{"formula": "CaAu5/In2AsP(001) Schottky junction", "xc": "ML-r2SCAN", "interfacial energy [J/m2]": 0.1}
{"formula": "Ni2Ge/AlN(000-1) Schottky junction", "xc": "ML-r2SCAN", "interfacial energy [J/m2]": 2.2}